a-In-Si-Zn-O (cation ratio In:Si:Zn = 60:25:15) by ML-r2SCAN+rVV10 (remark: a learned potential made the glass) -> formation energy -2.1 eV/atom
Pm-3m NbO(100)/Fm-3m LiF(100) interface by ML-r2SCAN+rVV10 with HSE06 band edges (remark: this method failed a lab check) -> electron barrier 4.3 eV
nickel-tungsten-magnesium metallic glass (78 at.% Ni, 12 at.% W and 10 at.% Mg) by ML-r²SCAN (remark: a learned potential made the glass) -> density 9.9 g/cm³
CuFeSc2O6 (Pbam, #55) by ML-r2SCAN+U -> bulk modulus 185 GPa
Ca3PtO (Pnma, #62), (100)-oriented surface by ML-r²SCAN -> work function 2.5 eV
Ac11Y5O24 (C2, #5) by ML-r²SCAN -> static dielectric constant 16
LiBiS2 (Fd-3m), (100) surface by ML-r2SCAN+rVV10 -> ionization energy 5.1 eV
amorphous La50Si38Sr12 oxide by an ML model of a learned potential -> density 4.8 g/cm³
Zr3CaO7 (P2_1, #4) by ML-r²SCAN -> estimated band gap 4.4 eV
Ba3CaMg4F16 (Cm, #8), (010)-oriented surface by ML-r²SCAN -> surface energy 0.6 J/m²
Zr3Ti3SnBi2 (P-62m, #189) by ML-r2SCAN+rVV10 -> estimated band gap 0.0 eV
KBa2SrPOTe (Imm2, #44) by ML-r²SCAN -> electronic permittivity 5.5
beta-cobalt metal, dilute-limit Sn incorporation by ML-r²SCAN -> heat of solution from its element 0.7 eV
Na3IrH6 (Pnma, #62) by ML-r²SCAN -> hole mass 25 m_e
GaScN2 (Pna21) by ML-DD-RSH-CAM with spin-orbit coupling -> estimated band gap 4.6 eV
c-BN(001)–PtTe2 interface by ML-r2SCAN with HSE06 band edges (remark: this method failed a lab check) -> electron barrier 3.2 eV
CaTh6GaO2 (R-3, #148) by ML-r²SCAN -> phonon-limited resistivity at 300 K 69 μΩ cm
a-Sn-Si-In-O (cation ratio Sn:Si:In = 65:20:15) by ML-r²SCAN (remark: a learned potential made the glass) -> static dielectric constant 13
YReNSeF2 (R-3m, #166), (01-12)-oriented surface, from the bulk band edges by ML-r2SCAN+rVV10 -> ionization energy 4.7 eV
TaCrC (P3m1, #156) by ML-r²SCAN -> formation energy -0.3 eV per atom
HfS2 monolayer supported on ZrSiSe by ML-r2SCAN+rVV10 -> unrelaxed work of separation 0.3 J/m²
ScIn2 (P6/mmm, #191), neutral scandium monovacancy (V_Sc), scandium chemical potential at its upper limit by ML-r²SCAN -> formation energy 1.1 eV
P4/nmm Ta2Se(001)/P-1 In4Sn3O12(001) interface by ML-r2SCAN+rVV10 with HSE06 band edges (remark: this method failed a lab check) -> electron barrier -0.4 eV
InGa2N3 (Cmcm, #63), temperature: 300 by ML-r²SCAN -> mean lattice thermal conductivity with one isotope of each element at 300 K by the Boltzmann equation in r2SCAN 61 W/(m K)